Neural-network predictions for real and hypothetical materials:

[ML-DFT-PBEsol] Li9Sc5Al4Pt4 (space group Pm): Young's modulus = 92 GPa